Values estimated by a neural network for known or invented materials (not simulated directly)

a β-AlxIn1−xGaO3 (x = 0.75)/β-(AlxGa1−x)2O3 (x = 0.75) heterostructure on a (001) β-AlIn0.25Ga0.75O3 substrate was studied in an ML model of a dielectric-dependent hybrid with spin–orbit coupling (remark: this method failed a lab check), where its hole barrier from the first layer into the second equals 0.3 eV. the Rh2Si/Ga2AsP(110) metal-semiconductor junction was studied in ML-r2SCAN, where its interface energy equals 0.8 J/m². Within ML-r2SCAN, Ge2HPb2N4 (Amm2) is found to have a predicted band gap of 1.0 eV. Pt2CuSrO6 (001) (No. 12) was studied in ML-r2SCAN, where its ionization energy equals 2.3 eV. Within ML-r2SCAN, Pt3Mo (No. 123) is found to have a bulk modulus of 284 GPa. Within ML-r²SCAN+rVV10, NaMoSeIBr2 (P-1) is found to have a hole mass of 2.3 m_e. Within ML-r²SCAN+rVV10, cubic LaPd3(111)/hexagonal perovskite Ba5Nb4O15(0001) (remark: this method failed a lab check) is found to have a work of separation of 1.2 J/m². Li2Ca(SO4)2 (P21/c) was studied in ML-r²SCAN+U, where its mean electron effective mass equals 0.6 m_e. In4ZnAl6SiAs12 (101) (No. 59) (from the bulk band edges) was studied in ML-r2SCAN, where its ionization energy equals 5.1 eV. Within ML-r²SCAN+U, MnTiWO6 (P42nm) is found to have a mean electron effective mass of 2.3 m_e. The neutral Va(N) defect in V4MnN5 (No. 87) (at the N-rich extreme) was studied in ML-r2SCAN, where its formation energy equals 1.4 eV. Within ML-r²SCAN+rVV10 with HSE06 band edges, tetragonal SrHBr(001) on an α-CaF2(111) substrate is found to have a valence offset (film less substrate) of 3.1 eV. Within ML-r2SCAN, Mo2OF (Cmcm) is found to have a phonon-limited resistivity at 300 K of 43 μΩ cm. Within ML-r2SCAN, Ir2RhRuLa6 (No. 146) is found to have a plasma frequency of 2.6 eV. ZnCuPdHf (No. 216) was studied in ML-r2SCAN, where its plasma frequency equals 5.2 eV. Within ML-r2SCAN, Hf3SiN (010) (No. 63) is found to have a work function of 4.6 eV. Within ML-r2SCAN, a-Fe74Hf17Co6Al3 (remark: a learned potential made the glass; the modulus is about 15% above a fully relaxed glass's) is found to have a Young's modulus of 133 GPa. Within ML-r²SCAN+rVV10 with HSE06 band edges, P-4m2 CdZnTe2(100) [zincblende (110)] on P212121 BaGeO3(001) is found to have a valence offset (film less substrate) of 2.7 eV. Within ML-r2SCAN, In5Se3S3 (No. 164) is found to have a predicted band gap of 0.0 eV. AgSiF5 (C2/c) was studied in ML-r2SCAN, where its predicted band gap equals 3.5 eV. Within ML-r2SCAN, V2NbMg (Cmcm) is found to have a plasma frequency of 2.9 eV. GaScBa2O5 (001) (No. 62) was studied in ML-r2SCAN, where its ionization energy equals 5.2 eV. Within ML-r²SCAN+rVV10 with HSE06 band edges, fcc Ni(110) on a B1 MgO(100) substrate (remark: this method failed a lab check) is found to have an electron barrier of 3.1 eV. Within ML-r2SCAN, Ni5In6Ta6Y4B2 (No. 160) is found to have a shear modulus of 73 GPa.